Estimated by a model fitted to DFT

| Formula | Functional | Remark | Result |
|---|---|---|---|
| I4/mcm Mo5Ge3(110)/Fd-3m ScNi2(110) interface | surrogate r2SCAN+rVV10 | - | interface separation energy 4.24 J m⁻² |
| P-6m2 WC(10-10)/P63/mmc Pt2Si3(10-10) interface | surrogate r2SCAN+rVV10 | - | interface separation energy 2.79 J m⁻² |
| P3221 SiO2(10-11)/P43212 ZnP2(001) interface | surrogate r2SCAN+rVV10 | - | interface separation energy 1.69 J m⁻² |
| I41/amd ZrSiO4(100) on Fm-3m PbS(110) | surrogate r2SCAN+rVV10 | - | interface separation energy 0.87 J m⁻² |
| P-62m Pt2Ge(10-10) on P-3m1 MgI2(0001) | surrogate r2SCAN+rVV10 | this method failed a lab check: work of separation | interface separation energy 0.4 J m⁻² |
| P42/mnm MgF2(100)/P63/mmc AgAlO2(10-10) interface | surrogate r2SCAN+rVV10 | - | interface separation energy 0.43 J m⁻² |
| P63/mmc Ru(0001) on Pm-3n Mo3Ge(111) | surrogate r2SCAN+rVV10 | - | interface separation energy 4.68 J m⁻² |
| I4/mmm Gd2BiO2(103)/I4/mmm Hf3Te2(001) interface | surrogate r2SCAN+rVV10 | - | interface separation energy 0.52 J m⁻² |
| Pca21 ZrO2(110)/P-31m BaSb2O6(10-12) interface | surrogate r2SCAN+rVV10 | - | interface separation energy 2.19 J m⁻² |
| P-3m1 NiTe2(0001)/P-3m1 Tm2O2S(0001) interface | surrogate r2SCAN+rVV10 | this method failed a lab check: work of separation | interface separation energy 0.55 J m⁻² |
| P6/mmm NbB2(10-11) on Cmcm ScSi(010) | surrogate r2SCAN+rVV10 | - | interface separation energy 2.21 J m⁻² |
| Pm-3n V3Ge(100)/P4/mcc TaTe4(100) interface | surrogate r2SCAN+rVV10 | - | interface separation energy 2.46 J m⁻² |
| Sr(111) on top of TiO2-ended SrTiO3(001) | surrogate r2SCAN+rVV10 | this method failed a lab check: a work of adhesion's change between two substrates | work of interfacial separation per unit area 2.09 J m⁻² |
| F-43m TiPtSn(100)/R-3m CuCrO2(1-102) interface | surrogate r2SCAN+rVV10 | - | interface separation energy 1.55 J m⁻² |
| Fm-3m Ir(111)/Pm-3m VTc(110) interface | surrogate r2SCAN+rVV10 | - | interface separation energy 5.93 J m⁻² |
| Pmc21 InGaN2(100) [wurtzite (11-20)] on P-3m1 CaZn2As2(10-11) | surrogate r2SCAN+rVV10 | - | interface separation energy 1.46 J m⁻² |
| R-3m Ti5Al2C3(0001)/Pm-3m BaNbO3(100) interface | surrogate r2SCAN+rVV10 | - | interface separation energy 2.69 J m⁻² |
| I4/mmm In(001) on Cmcm AgCuS(100) | surrogate r2SCAN+rVV10 | this method failed a lab check: work of separation | interface separation energy 0.68 J m⁻² |
| Fm-3m TiN(100)/Fd-3m PrMg2(110) interface | surrogate r2SCAN+rVV10 | - | interface separation energy 1.7 J m⁻² |
| TiN(001) on top of NiSi(210) | surrogate r2SCAN+rVV10 | this method has passed no lab check, and failed one on pairs that react | work of interfacial separation per unit area 1.86 J m⁻² |
| Fddd Ag2SeO4(011) on F-43m CuI(110) | surrogate r2SCAN+rVV10 | - | interface separation energy 0.58 J m⁻² |
| P-3m1 TiSe2(0001)/Pm-3m KMnF3(111) interface | surrogate r2SCAN+rVV10 | this method failed a lab check: work of separation | interface separation energy 0.3 J m⁻² |
| Pm-3m YAg(110)/R-3m Sr2NI(0001) interface | surrogate r2SCAN+rVV10 | this method failed a lab check: work of separation | interface separation energy 0.45 J m⁻² |
| P6/mmm NbAu2(11-20)/P-6m2 ZrTe(11-20) interface | surrogate r2SCAN+rVV10 | - | interface separation energy 2.23 J m⁻² |